Estimated by a model fitted to DFT

ML-estimated r2SCAN+rVV10 predicts that R-3m RbTbSe2(10-11) on I-42d AgGaSe2(110) has an ideal work of separation of 0.36 J/m2.

ML-estimated r2SCAN+rVV10 gives a Nb3Au(100)/LiGa(111) junction an ideal work of separation of 2.25 J/m2.

ML-estimated r2SCAN+rVV10 predicts that a ZrB12(111)/TiW(111) [bcc (111)] junction has an ideal work of separation of 5.71 J/m2.

ML-estimated r2SCAN+rVV10 gives a CuS(0001)/cubic BN(110) junction (remark: this method failed a lab check: work of separation) an ideal work of separation of 0.91 J/m2.